| formula | symmetry | method | bulk over shear modulus |
|---|---|---|---|
| Hf3Ti2B8Sb | P-6m2 | ML-DFT (r2SCAN) | 1.196 |
| Sr9Si3Te2S12O | C2/m | ML-r²SCAN+rVV10 | 1.72 |
| Sr₄Mg₂Si₃O₁₂ | C2/m | ML-DFT (r2SCAN) | 1.69 |
| BaLa₂Si₆ | P6/mmm | ML-DFT (r2SCAN) | 3.23 |